The following values are all machine-learning estimates of the named functional's results, rather than calculations or measurements. Some random noise has been added.

The predicted relaxed interfacial work of separation for TiAl(101) bonded to TaN-ended Ta2N(11-21) (ε-Fe2N type) with 7.8 atoms of chromium per square nanometre in between (remark: not checked against measurements), using ML-estimated DFT-r2SCAN, is about 3.66 J m-2.
With the ML-estimated DFT-HSE06 functional, the stepwise interstitial binding energy for copper at an interstitial site held at a vacancy with four S on neighbouring lattice sites in diamond cubic Si (Fd-3m) (remark: all defects neutral) works out to 1.1 eV.
[ML-estimated DFT-r2SCAN] The relaxed separation work (lower of the values for leaving the impurity on the film or on the substrate) for TiN(001) on NaCl(001) (rock salt type) with 6.5e14 fluorine atoms per square centimetre where the two meet (remark: not checked against measurements) is about 0.3 J m-2.
With the ML-estimated DFT-HSE06 functional, the association energy (energy released on pairing) for neutral pair from neutral constituents for a complex of a substitutional As impurity at the O site and a substitutional Mo impurity at the Cu site (As(O)–Mo(Cu)) in cuprous oxide (No. 224) works out to 2.1 eV.
If ML-estimated r2SCAN+rVV10 is used for the Sn(100)/Ga2O3(100) (β-gallia structure) interface after the addition of 4.9 carbon atoms per square nanometre (remark: this method failed a lab check: a work of adhesion's change between two substrates), the resulting impurity-modified work of separation is 0.37 J m-2.
In ML-estimated DFT-HSE06, the E_b for neutral defects (isolated defects minus complex) associated with a complex of an aluminum-site vacancy and vanadium at the aluminum position in theta-alumina is 5.8 eV.
This section concerns the Vac_Zr-Sn_Zr complex in zircon (ZrSiO4), whose binding energy (energy cost of separating the pair) for neutral pair from neutral constituents in ML-estimated DFT-HSE06 is 0.0 eV.
For reference, the ML-estimated DFT-r2SCAN work of adhesion (energy per area to part the interface into relaxed surfaces, leaving the impurity where the energy is lower) for the RuAl(110)/Hf-ended SrHfO3(101) (orthorhombic perovskite type) boundary decorated with hydrogen at 4.5 atoms per nm² (remark: not checked against measurements) is about 1.19 J m-2.
For a system consisting of a vacant site bordered by one Sn and two Be in substitutional positions in silicon (remark: all defects neutral), the ML-estimated DFT-HSE06 total vacancy-dopant binding energy is about 4.2 eV.
Q: What is the ML-estimated DFT-r2SCAN best-site segregation energy (interface minus semiconductor interior) for nitrogen at a site normally held by Si at the interface of SiGe(110) with an overlayer of Ti5Ge3 (Mn5Si3 type) (remark: an idealized interface)? A: about -3.7 eV.
If ML-estimated DFT-HSE06 is used for the (Pd_i–Zr_i) defect complex in tetragonal SnO, the resulting binding energy (positive if they attract) (between neutral defects) is 0.7 eV.
Our ML-estimated r2SCAN+rVV10 estimate of the relaxed work of separation (cost per unit area of detaching the film, with the impurity on the more favourable face) for the RuAl(110)-on-YF3(001) (β-YF3 type) interface carrying 12.6 atoms of oxygen per square nanometre (remark: this method failed a lab check: a work of adhesion's change between two substrates) is about 1.06 J m-2.
Entry for a dopant-vacancy complex of composition TeV in diamond cubic Si after capturing the oxygen interstitial: ML-estimated DFT-HSE06 capture energy (drop in energy on adding one neutral interstitial to the neutral cluster) = about 2.5 eV.
The short answer is that the ML-estimated DFT-r2SCAN best-site segregation energy (interface minus semiconductor interior) for the boron-on-Ge substitution at the interface of Ge(111) with an overlayer of Nb3Ge (remark: an idealized interface) is -1.4 eV.
Next is an extra nickel atom between lattice sites trapped by a vacancy with three Al on neighbouring lattice sites in diamond-cubic Ge (No. 227), where ML-estimated DFT-HSE06 puts the interstitial detachment energy (cost of moving the added interstitial far from the cluster, all species neutral) at 2.2 eV.
The ML-estimated DFT-HSE06 result for the sequential binding energy (energy with which the preformed neutral cluster holds one further neutral interstitial) of oxygen at an interstitial site bound to a vacant site bordered by two Al in substitutional positions in germanium is 3.1 eV.
The value we adopt for the ML-estimated DFT-HSE06 E$_{bind}$ (neutral pair from neutral constituents, > 0 is attractive) of a Mo–Bi defect pair (Mo$_{\mathrm{i}}$–Bi$_{\mathrm{O}}$) in fluorite CeO$_{2}$ is 1.5 eV.
